Estimates for ideal, clean interfaces

At the surrogate r2SCAN+rVV10 level, TiTc(100) deposited on Cu3Ge(001) shows a W_sep of 3.48 J/m².
At the surrogate r2SCAN+rVV10 level, Cmcm Nb2B3(010) on Cc Ga2Se3(010) (remark: this method failed a lab check: work of separation) shows a W_sep of 2.34 J/m².
According to surrogate r2SCAN+rVV10, Pd3P2S8(0001) deposited on CaO2H2(0001) has a W_sep of 0.13 J/m².
According to surrogate r2SCAN+rVV10, ZrSi2(001) deposited on Ni3Ge(100) has a W_sep of 4.83 J/m².
According to surrogate r2SCAN+rVV10, Fm-3m NiSi2(111) on C2/m Pt3Si(11-1) has a W_sep of 3.12 J/m².
According to surrogate r2SCAN+rVV10, Ti6O(0001) deposited on LaSeF(0001) (remark: this method failed a lab check: work of separation) has a W_sep of 1.47 J/m².
At the surrogate r2SCAN+rVV10 level, W(110) on WB(110) (α-MoB structure) (remark: this method has passed no lab check, and failed one on pairs that react) shows a W_sep of 4.96 J/m².
According to surrogate r2SCAN+rVV10, Pm-3m SrTl(100) on F-43m CuI(100) (remark: this method failed a lab check: work of separation) has a W_sep of 1.14 J/m².
At the surrogate r2SCAN+rVV10 level, Ti2AlN(0001) deposited on LuMg(111) shows a W_sep of 2.79 J/m².
At the surrogate r2SCAN+rVV10 level, Pnma SrCaSi(001) on P-3m1 SrMg2Sb2(0001) shows a W_sep of 1.29 J/m².
At the surrogate r2SCAN+rVV10 level, Ti5Si3(0001) deposited on Co2AlSi2(0001) shows a W_sep of 3.6 J/m².
According to surrogate r2SCAN+rVV10, Pm-3m LiTl(110) on Fm-3m Rb2O(111) (remark: this method failed a lab check: work of separation) has a W_sep of 0.33 J/m².
According to surrogate r2SCAN+rVV10, I4/mmm Y2BiO2(001) on I-42d MgSiAs2(001) (remark: this method failed a lab check: work of separation) has a W_sep of 2.26 J/m².
According to surrogate r2SCAN+rVV10, CsH(110) deposited on ZnF2(100) has a W_sep of 1.31 J/m².
At the surrogate r2SCAN+rVV10 level, Y3Ge5(001) deposited on TmMg(110) shows a W_sep of 2.33 J/m².
According to surrogate r2SCAN+rVV10, trigonal SiO2(10-11) deposited on cubic SrZrO3(110) has a W_sep of 2.37 J/m².
At the surrogate r2SCAN+rVV10 level, CrO2(100) deposited on CaAgAs(10-10) (remark: this method failed a lab check: work of separation) shows a W_sep of 1.71 J/m².
According to surrogate r2SCAN+rVV10, TaN(11-20) (P-62m) deposited on Ti5Si4(001) has a W_sep of 3.29 J/m².
According to surrogate r2SCAN+rVV10, an Al(111) coating on Y-terminated aluminium diboride-structured YB2(11−21) (remark: this method has passed no lab check, and failed one on pairs that react) has a W_sep of 1.9 J/m².
According to surrogate r2SCAN+rVV10, Fm-3m Ag(110) on Fm-3m Co2MnAl(110) has a W_sep of 2.69 J/m².
At the surrogate r2SCAN+rVV10 level, Fm-3m LaSe(100) on P63/mmc Tm(0001) shows a W_sep of 1.57 J/m².
At the surrogate r2SCAN+rVV10 level, NiAl(111) deposited on TaSe3(10-1) shows a W_sep of 1.07 J/m².
At the surrogate r2SCAN+rVV10 level, Hf3AlN(010) deposited on LaTaO4(100) (remark: this method failed a lab check: work of separation) shows a W_sep of 1.68 J/m².
At the surrogate r2SCAN+rVV10 level, monoclinic MoO2(100) deposited on BaMg2Bi2(0001) (remark: this method failed a lab check: work of separation) shows a W_sep of 1.07 J/m².